Estimates, from a fitted model

For each compound: ML-estimated electronic permittivity; ML-estimated mean atomic volume [Å³]; ML-estimated linear thermal expansion coefficient [10⁻⁶ K⁻¹]
MgBSb₂N₅: 5.2 14.4 9.0
TbI₂ (P6₃/mmc, No. 194): 5.7 36 23.9
PCl₅: 3.29 28 33.6
Ag₂HgI₂Cl₂: 4.32 31 19.1
Ag₀.₉₅Na₀.₀₅Br: 4.58 25 33.6
In₀.₇₁Ga₀.₂₉P: 9.3 24 5.4
RbNaMnS₂: 3.91 25 24.4
Y₅HoTe₂O₇: 5.6 17.4 11.9